Surrogate-model predictions

| crystal | symmetry | system | functional | migration barrier [eV] |
|---|---|---|---|---|
| BAs | F-43m | Sb migration by the interstitial mechanism, zinc-blende, charge -1 | ML-r2SCAN | 1.64 |
| gallium antimonide | - | vacancy-assisted diffusion of substitutional Hf on Ga sites, q = +4 | ML-r2SCAN | 1.86 |
| HfZrO4 | Pc | Mn migration by the interstitial mechanism, ordered ferroelectric, charge +2 | ML-estimated r2SCAN | 2.18 |
| ordered crystalline IGZO | - | Sc_i migration, q = +3 | estimated r2SCAN | 1.36 |